These calculated values have been blurred a little, so none is exact.

Turning to a Ru (10-13) grain boundary with C at interstitial sites 1 and 3 and O at interstitial site 2, the approximate LDA (VASP, on a learned potential's structure, mesh ang: 32) ΔE_seg per defect amounts to -0.8 eV.
The predicted ΔE_seg per defect for the O-segregated Σ5(310) boundary in W (interstitial position 1), using approximate HSE06 (Ansatz, on a learned potential's structure, mesh ang: 24), is about -3.63 eV.
The predicted ΔE_seg per defect for the Ru grain boundary on (10-11) with its loosely packed Ru atom replaced by S, using approximate r2SCAN (Ansatz, relaxing), is about -0.4 eV.
The value we adopt for the approximate r2SCAN (Ansatz, relaxing) ΔE_seg per defect of a Σ3(112) grain boundary in Mo with a vacancy at the compressed site (2-fold supercell) is about -0.3 eV.
For a Σ9(114) grain boundary in Co (structure 2) with H at interstitial site 1, the ΔE_seg per defect expected from approximate r2SCAN is about 0.1 eV.
